## germanium dichloride [Pnma], interstitial H atom
an ML model of the study of a defect (r2SCAN+rVV10, against HSE06's band edges) results
remark: further charges may be stable
ΔHf of the defect at EF = E_VBM + Eg/2 in its most favorable growth limit: 1.60 eV

## MgHgSi2As4 [I-4], interstitial Bi atom
an ML model of the study of a defect (r2SCAN, against HSE06's band edges) results
remark: further charges may be stable
ΔHf of the defect at EF = E_VBM + Eg/2 in its most favorable growth limit: 3.01 eV

## Cu2HgSiPo3Se [Cm], vacant Po site, in the growth regime where the defect forms most readily
ML-r2SCAN+rVV10 with HSE06 band edges results
remark: further charges may be stable
E_form (EF at midgap): 1.47 eV

## HgCd2S3 [Imm2], In on Cd's site, in the growth that favours it most
ML-r2SCAN with HSE06 band edges results
remark: further charges may be stable
E_form (EF at midgap): -0.45 eV

## yttrium fluoride [Pnma], Zr-for-Y substitution
an ML model of the study of a defect (r2SCAN, against HSE06's band edges, with one trapped carrier's self-interaction removed) results
remark: further charges may be stable
ΔHf of the defect at EF = E_VBM + Eg/2 in its most favorable growth limit: -1.33 eV

## Ag2HgGeTe3S [Cm], Ni-for-Ag substitution
an ML model of the study of a defect (r2SCAN+rVV10, against HSE06's band edges) results
remark: further charges may be stable
ΔHf of the defect at EF = E_VBM + Eg/2 in its most favorable growth limit: 0.88 eV

## high-temperature hexagonal barium aluminate, F-for-O substitution
an ML model of the study of a defect (r2SCAN, against HSE06's band edges) results
remark: further charges may be stable
ΔHf of the defect at EF = E_VBM + Eg/2 in its most favorable growth limit: -0.26 eV

## Lu2GeO5 [Cmc21], Au on O's site, in the growth that favours it most
ML-r2SCAN with HSE06 band edges results
remark: further charges may be stable
E_form (EF at midgap): 2.81 eV

## sodium metavanadate [Pbcn], interstitial H atom
an ML model of the study of a defect (r2SCAN, against HSE06's band edges) results
remark: further charges may be stable
ΔHf of the defect at EF = E_VBM + Eg/2 in its most favorable growth limit: 0.00 eV

## scandium vanadate [I41/a], Zr-for-Sc substitution
an ML model of the study of a defect (r2SCAN, against HSE06's band edges) results
remark: further charges may be stable
ΔHf of the defect at EF = E_VBM + Eg/2 in its most favorable growth limit: -0.78 eV

## Zn2Si5O12 [P1], interstitial Ag atom
an ML model of the study of a defect (r2SCAN, against HSE06's band edges) results
remark: further charges may be stable
ΔHf of the defect at EF = E_VBM + Eg/2 in its most favorable growth limit: 1.34 eV

## VRuAs [F-43m], Ti on As's site, in the growth that favours it most
ML-r2SCAN with HSE06 band edges results
remark: further charges may be stable
E_form (EF at midgap): 1.38 eV

## Lu2In2GeTe6Se2 [P21], interstitial Co atom, in the growth regime where the defect forms most readily
ML-r2SCAN+rVV10 with HSE06 band edges results
remark: further charges may be stable
E_form (EF at midgap): 1.58 eV

## Sr3WO6 [P21/c], La on Sr's site, in the growth that favours it most
ML-r2SCAN with HSE06 band edges results
remark: further charges may be stable
E_form (EF at midgap): -1.39 eV

## tantala [Cm], F-for-O substitution, in the growth regime where the defect forms most readily
ML-r2SCAN with HSE06 band edges results
remark: further charges may be stable
E_form (EF at midgap): -0.91 eV

## Li2TaNbO4 [Amm2], interstitial H atom
an ML model of the study of a defect (r2SCAN+rVV10, against HSE06's band edges) results
remark: further charges may be stable
ΔHf of the defect at EF = E_VBM + Eg/2 in its most favorable growth limit: 2.76 eV

## Cu3NbTe4 [P-43m], Ru-for-Nb substitution, in the growth regime where the defect forms most readily
ML-r2SCAN+rVV10 with HSE06 band edges results
remark: further charges may be stable
E_form (EF at midgap): 0.88 eV

## Mg2CaAl2P4 [C2/m], Al vacancy, in the growth that favours it most
ML-r2SCAN+rVV10 with HSE06 band edges results
remark: further charges may be stable
E_form (EF at midgap): 1.77 eV

## Ca3Zr2O7 [Cmc21], F on O's site, in the growth that favours it most
ML-r2SCAN with HSE06 band edges results
remark: further charges may be stable
E_form (EF at midgap): -1.29 eV

## Ba2La2CuAuSe6 [P21/m], vacant Ba site, in the growth regime where the defect forms most readily
ML-r2SCAN+rVV10 with HSE06 band edges results
remark: further charges may be stable
E_form (EF at midgap): 0.72 eV

## Ba7RaS24 [P-421m], Te-for-S substitution, in the growth regime where the defect forms most readily
ML-r2SCAN+rVV10 with HSE06 band edges results
remark: further charges may be stable
E_form (EF at midgap): 0.32 eV

## PdSiSe3 [C2/m], interstitial H atom
an ML model of the study of a defect (r2SCAN+rVV10, against HSE06's band edges, with one trapped carrier's self-interaction removed) results
remark: further charges may be stable
ΔHf of the defect at EF = E_VBM + Eg/2 in its most favorable growth limit: 1.26 eV

## C9H18Cl2N6OS [P-1], O self-interstitial, in the growth regime where the defect forms most readily
ML-r2SCAN with HSE06 band edges results
remark: further charges may be stable
E_form (EF at midgap): 1.59 eV

## YZnPO [R-3m], S on P's site, in the growth that favours it most
ML-r2SCAN with HSE06 band edges results
remark: further charges may be stable
E_form (EF at midgap): 1.07 eV

## Ag6SiO4(SO4) [I41/amd], interstitial H
an ML model of the study of a defect (r2SCAN, against HSE06's band edges, with one trapped carrier's self-interaction removed) results
remark: further charges may be stable
ΔHf of the defect at EF = E_VBM + Eg/2 in its most favorable growth limit: 1.11 eV

## K2GeF6 [P-3m1], As on Ge's site, in the growth that favours it most
ML-r2SCAN with HSE06 band edges results
remark: further charges may be stable
E_form (EF at midgap): -0.27 eV

## InGeSe [R-3m], I-for-Se substitution, in the growth regime where the defect forms most readily
ML-r2SCAN+rVV10 with HSE06 band edges results
remark: further charges may be stable
E_form (EF at midgap): 0.75 eV

## SrBi2O4 [Pbcm], F-for-O substitution, in the growth regime where the defect forms most readily
ML-r2SCAN with HSE06 band edges results
remark: further charges may be stable
E_form (EF at midgap): 0.04 eV

## zircon-type praseodymium orthovanadate, vacant vanadium site, in the growth regime where the defect forms most readily
ML-r2SCAN with HSE06 band edges results
remark: further charges may be stable
E_form (EF at midgap): 5.59 eV

## ZnSnAsP [Cm], Li-for-Zn substitution, in the growth regime where the defect forms most readily
ML-r2SCAN with HSE06 band edges results
remark: further charges may be stable
E_form (EF at midgap): 0.41 eV

## Al2GeTe [I-42d], Mg-for-Al substitution
an ML model of the study of a defect (r2SCAN+rVV10, against HSE06's band edges, with one trapped carrier's self-interaction removed) results
remark: further charges may be stable
ΔHf of the defect at EF = E_VBM + Eg/2 in its most favorable growth limit: 1.05 eV

## In2AlN3 [Imm2], antisite In on the Al sublattice, in the growth regime where the defect forms most readily
ML-r2SCAN with HSE06 band edges results
remark: further charges may be stable
E_form (EF at midgap): 0.17 eV